# Machine-learning estimates for real and hypothetical materials (not calculations)

We ran ML-HSE06 + SOC on a SiGe (84.375% Ge)/Si heterostructure, (001) orientation, at the in-plane lattice constant of Si₀.₅Ge₀.₅ (remark: this method failed a lab check) and found that its band offset CBM(Si) − CBM(Si₀.₁₅₆₂₅Ge₀.₈₄₃₇₅) is -0.63 eV.
When C2H18CoN2O12S2 (P-1) is calculated with ML-r²SCAN+U+rVV10, the mh* is 19.4 m₀.
When an Al vacancy in NaAlTe₂ (C2/c) is calculated with ML-HSE06 (remark: further charges may be stable), the charge-state transition level (+1/0) referenced to the VBM is 0.67 eV.
When Sc2YN (P63/mmc) is calculated with ML-r2SCAN, the predicted E_gap is 0.00 eV.
We ran ML-HSE06 on Eu2GdTa4AlO16 (P21/c) and found that its predicted E_gap is 3.35 eV.
When Si10H8N2O4Zn (P-1) is calculated with ML-r²SCAN+rVV10, the mh* is 1.98 m₀.
When LaPt2 on β-Ga2O3(010) is calculated with ML-r²SCAN with HSE06 band edges (remark: this method failed a lab check), the Schottky barrier height for electrons is 0.42 eV.
We ran ML-r2SCAN on ErTh₂Mn₃C₆ (I4̄m2) and found that its bulk modulus B is 158 GPa.
We ran ML-r2SCAN on the (110) surface of In4P3N3O21 (Pmn21) (from the bulk band edges) and found that its E_vac − E_VBM is 8.55 eV.
When the LiZnN (110)/BiO₂ (111) interface is calculated with ML-r²SCAN+rVV10 (remark: this method failed a lab check), the work of interfacial separation is 1.99 J/m2.
When a (101)-oriented surface of YMgZn₈IrAu₂ (P4mm) is calculated with ML-RPBE, the energy of hydrogen adsorption with the revised Perdew–Burke–Ernzerhof (RPBE) functional is -0.21 eV.
We ran ML-r²SCAN+rVV10 on Ba₂ErCl₇ (P2₁/c) and found that its mh* is 7.2 m₀.